| Crystal | Symmetry | System | Theory | Result |
|---|---|---|---|---|
| cubic Rb₃SbTe₄(1 0 0) surface | I4̄3m, no. 217 | from the bulk band edges | ML-r²SCAN+rVV10 | ionization potential (IP) 5.11 eV |
| monoclinic O₄SnW | P2/c, no. 13 | - | ML-r²SCAN | predicted Eg 2.23 eV |